Estimated by a model fitted to DFT

{"formula": "Zn(0001)–B-ended TaB2(0001) (aluminium diboride structure) interface", "xc": "ML-estimated r2SCAN+rVV10", "remark": "this method has passed no lab check, and failed one on pairs that react", "interfacial work of separation [J m⁻²]": 1.61}
{"formula": "I4/mmm WSi2(101) on P6/mmm FeSn(20-21)", "xc": "ML-estimated r2SCAN+rVV10", "interfacial work of separation [J m⁻²]": 2.41}
{"formula": "film of rhombohedral MoB2(10-14) on hexagonal YGa2(10-11)", "xc": "ML-estimated r2SCAN+rVV10", "interfacial work of separation [J m⁻²]": 2.8}
{"formula": "Ca(001)–YB-ended YB2(11−21) (aluminium diboride structure) interface", "xc": "ML-estimated r2SCAN+rVV10", "remark": "this method has passed no lab check, and failed one on pairs that react", "interfacial work of separation [J m⁻²]": 1.77}
{"formula": "Ti(0001)–Ti-ended Ti5Si3(0001) (Mn5Si3 structure) interface", "xc": "ML-estimated r2SCAN+rVV10", "remark": "this method has passed no lab check, and failed one on pairs that react", "interfacial work of separation [J m⁻²]": 3.98}
{"formula": "film of tetragonal Ta2Ni(110) on cubic InP(100)", "xc": "ML-estimated r2SCAN+rVV10", "remark": "this method failed a lab check: work of separation", "interfacial work of separation [J m⁻²]": 3.77}
{"formula": "film of bcc Nb(110) on tetragonal Nb3Si2(110)", "xc": "ML-estimated r2SCAN+rVV10", "interfacial work of separation [J m⁻²]": 4.4}
{"formula": "film of orthorhombic perovskite SrRuO3(010) on cubic CoGa(110)", "xc": "ML-estimated r2SCAN+rVV10", "interfacial work of separation [J m⁻²]": 2.4}
{"formula": "R-3m Sb2Te3(0001) on P63/mmc MoSe2(0001)", "xc": "ML-estimated r2SCAN+rVV10", "interfacial work of separation [J m⁻²]": 0.27}
{"formula": "film of WC-type MoP(10-11) on tetragonal Ti5Te4(110)", "xc": "ML-estimated r2SCAN+rVV10", "interfacial work of separation [J m⁻²]": 1.75}
{"formula": "Pnnm PtGe2(110) on Pnnm CrB4(100)", "xc": "ML-estimated r2SCAN+rVV10", "interfacial work of separation [J m⁻²]": 3.3}
{"formula": "I4/m Nb5Te4(100) on R-3m NaLuS2(0001)", "xc": "ML-estimated r2SCAN+rVV10", "remark": "this method failed a lab check: work of separation", "interfacial work of separation [J m⁻²]": 0.19}